Surrogate-model predictions

Ti5Te4(100) [I4/m] grown on CoSi2(110) [Fm-3m] by ML-estimated r²SCAN+rVV10 → work of separation 1.24 J/m²